Estimated by a model fitted to DFT

1. P6_3/mcm Mn5Ge3(10-10)/Fm-3m HfO2(110) junction: ML-predicted r2SCAN+rVV10 (remark: this method failed a lab check: work of separation) work per unit area to separate the interface into two free surfaces 1.5 J/m²
2. P63mc GaN(10-10) on Fm-3m SnF3(111): ML-predicted r2SCAN+rVV10 work per unit area to separate the interface into two free surfaces 1 J/m²
3. Fm-3m ScB12(100)/Pm-3m HoMg(110) junction: ML-predicted r2SCAN+rVV10 work per unit area to separate the interface into two free surfaces 3.5 J/m²
4. Pm-3m HoTl(100) on P-62m Pd2Si(11-21): ML-predicted r2SCAN+rVV10 work per unit area to separate the interface into two free surfaces 3.2 J/m²
5. R-3m Sb(0001)/P-6m2 NbN(10-10) junction: ML-predicted r2SCAN+rVV10 work per unit area to separate the interface into two free surfaces 0.5 J/m²
6. Pnma HfSi(210)/I4/mcm Ir3Si(001) junction: ML-predicted r2SCAN+rVV10 work per unit area to separate the interface into two free surfaces 5.2 J/m²
7. F-43m AlP(110)/P4mm BaTiO3(110) junction: ML-predicted r2SCAN+rVV10 work per unit area to separate the interface into two free surfaces 1.8 J/m²
8. Fm-3m Pt(100) on Pm-3m ScPt(110): ML-predicted r2SCAN+rVV10 work per unit area to separate the interface into two free surfaces 4.7 J/m²
9. P6422 TaSi2(10-11) on Fm-3m BaTe(100): ML-predicted r2SCAN+rVV10 (remark: this method failed a lab check: work of separation) work per unit area to separate the interface into two free surfaces 0.7 J/m²
10. Pm-3m NbRh3(110)/Cmce BaSiN2(010) junction: ML-predicted r2SCAN+rVV10 (remark: this method failed a lab check: work of separation) work per unit area to separate the interface into two free surfaces 1.2 J/m²
11. P-62m TaN(10-11)/P2_1/m TiS3(101) junction: ML-predicted r2SCAN+rVV10 (remark: this method failed a lab check: work of separation) work per unit area to separate the interface into two free surfaces 1.1 J/m²
12. Cm ScAl3N4(010) [wurtzite (11-20)] on Pbcm CaNb2O4(010): ML-predicted r2SCAN+rVV10 work per unit area to separate the interface into two free surfaces 1.5 J/m²